Learned estimates of DFT results for known or invented materials (not first-principles results).

| crystal | method | remark | static dielectric constant |
|---|---|---|---|
| amorphous W<sub>29</sub>Si<sub>55</sub>H<sub>16</sub> (2.178 g/cm3) | ML-r2SCAN | a learned potential made the glass | 16.2 |